Surrogate-model predictions

{"compound": "rhombohedral CaSnO₃(101̄4) grown on trigonal ZrSe₂(0001)", "method": "ML-r²SCAN+rVV10", "separation work [J/m²]": 0.45}